Estimates for ideal, clean interfaces

{"formula": "BaAg₅(0001) grown on YAg(111)", "xc": "ML-r2SCAN+rVV10", "work of separation per unit area [J m⁻²]": 2.27}
{"formula": "P-6m2 MoP(0001) on P4/mmm TaRu(110)", "xc": "ML-r2SCAN+rVV10", "work of separation per unit area [J m⁻²]": 5.5}
{"formula": "P63/mmc AuSn(0001) on R-3c Ga2O3(01-12)", "xc": "ML-r2SCAN+rVV10", "remark": "this method failed a lab check: work of separation", "work of separation per unit area [J m⁻²]": 0.93}
{"formula": "TmIn₃(110) grown on YF₃(010)", "xc": "ML-r2SCAN+rVV10", "remark": "this method failed a lab check: work of separation", "work of separation per unit area [J m⁻²]": 0.74}
{"formula": "Ca(111) on ZrC(110) (rock salt structure)", "xc": "ML-r2SCAN+rVV10", "remark": "this method has passed no lab check, and failed one on pairs that react", "interface separation energy [J m⁻²]": 2.68}
{"formula": "Pm-3m LuMg(111) on Fd-3m TiW(111) [bcc (111)]", "xc": "ML-r2SCAN+rVV10", "work of separation per unit area [J m⁻²]": 3.52}
{"formula": "NbC(100) grown on SrHCl(001)", "xc": "ML-r2SCAN+rVV10", "remark": "this method failed a lab check: work of separation", "work of separation per unit area [J m⁻²]": 0.34}
{"formula": "Pa(101) grown on CdGeAs₂(100)", "xc": "ML-r2SCAN+rVV10", "remark": "this method failed a lab check: work of separation", "work of separation per unit area [J m⁻²]": 2.68}
{"formula": "TmTl(100) grown on TbMg(100)", "xc": "ML-r2SCAN+rVV10", "work of separation per unit area [J m⁻²]": 3.13}
{"formula": "Pm-3m SrMg(111) on Fm-3m ErSb(100)", "xc": "ML-r2SCAN+rVV10", "work of separation per unit area [J m⁻²]": 1.21}
{"formula": "CoSn₂(110) grown on NdSF(001)", "xc": "ML-r2SCAN+rVV10", "remark": "this method failed a lab check: work of separation", "work of separation per unit area [J m⁻²]": 0.77}
{"formula": "Fm-3m Au(111) on Pnma SrGd2O4(001)", "xc": "ML-r2SCAN+rVV10", "remark": "this method failed a lab check: work of separation", "work of separation per unit area [J m⁻²]": 0.93}
{"formula": "La(111)/rock salt-structured TaN(001) interface", "xc": "ML-r2SCAN+rVV10", "remark": "this method has passed no lab check, and failed one on pairs that react", "interface separation energy [J m⁻²]": 2.36}
{"formula": "Be(0001) on Mo-ended Mo3Si(110) (A15 structure)", "xc": "ML-r2SCAN+rVV10", "remark": "this method has passed no lab check, and failed one on pairs that react", "interface separation energy [J m⁻²]": 4.26}
{"formula": "monoclinic MoO₂(100) grown on ZrTe(101̄1)", "xc": "ML-r2SCAN+rVV10", "work of separation per unit area [J m⁻²]": 2.76}
{"formula": "rock-salt NbN(100) grown on NiSb(101̄1)", "xc": "ML-r2SCAN+rVV10", "work of separation per unit area [J m⁻²]": 2.11}
{"formula": "Rh₂O₃(100) grown on ScAlN₂(010) [wurtzite (10-10)]", "xc": "ML-r2SCAN+rVV10", "work of separation per unit area [J m⁻²]": 2.82}
{"formula": "I41md NbP(103) on I4/mcm Co2B(101)", "xc": "ML-r2SCAN+rVV10", "work of separation per unit area [J m⁻²]": 3.29}
{"formula": "Y₂C₃(100) grown on BaH₂(100)", "xc": "ML-r2SCAN+rVV10", "remark": "this method failed a lab check: work of separation", "work of separation per unit area [J m⁻²]": 1.36}
{"formula": "CuAu₃(100) grown on ZnP₂(001)", "xc": "ML-r2SCAN+rVV10", "remark": "this method failed a lab check: work of separation", "work of separation per unit area [J m⁻²]": 1.57}
{"formula": "TiSi₂(010) [Fddd] grown on VFeSb(110)", "xc": "ML-r2SCAN+rVV10", "remark": "this method failed a lab check: work of separation", "work of separation per unit area [J m⁻²]": 3.12}
{"formula": "Fd-3m MgCu2(110) on P4/mmm FeNi(100)", "xc": "ML-r2SCAN+rVV10", "work of separation per unit area [J m⁻²]": 3.89}
{"formula": "Pnnm CrB4(100) on I-4 Zr3Te(100)", "xc": "ML-r2SCAN+rVV10", "work of separation per unit area [J m⁻²]": 4.54}
{"formula": "Te₂O₅(001) grown on Li₂O(111)", "xc": "ML-r2SCAN+rVV10", "work of separation per unit area [J m⁻²]": 0.47}
{"formula": "RuAl(110)/Ta-ended Ta₂N(101̄1) interface", "xc": "ML-r2SCAN+rVV10", "remark": "this method has passed no lab check, and failed one on pairs that react", "interface separation energy [J m⁻²]": 4.57}
{"formula": "TaN(101̄1) [P6̄m2] grown on HfB₂(0001)", "xc": "ML-r2SCAN+rVV10", "work of separation per unit area [J m⁻²]": 5.03}
{"formula": "P213 RhSi(110) on I4/mmm NbGa3(101)", "xc": "ML-r2SCAN+rVV10", "work of separation per unit area [J m⁻²]": 2.92}
{"formula": "Pmmn Cu3Sn(100) on Pm-3m BaZrO3(110)", "xc": "ML-r2SCAN+rVV10", "remark": "this method failed a lab check: work of separation", "work of separation per unit area [J m⁻²]": 0.74}
{"formula": "NiAl(110) grown on HgIn(011̄2)", "xc": "ML-r2SCAN+rVV10", "work of separation per unit area [J m⁻²]": 1.69}
{"formula": "BiOBr(001) grown on cubic ZnS(110)", "xc": "ML-r2SCAN+rVV10", "work of separation per unit area [J m⁻²]": 0.19}
{"formula": "Nb(110) grown on Zr(101̄1)", "xc": "ML-r2SCAN+rVV10", "work of separation per unit area [J m⁻²]": 3.84}
{"formula": "Y₂BiO₂(001) grown on CuBr(110)", "xc": "ML-r2SCAN+rVV10", "remark": "this method failed a lab check: work of separation", "work of separation per unit area [J m⁻²]": 1.59}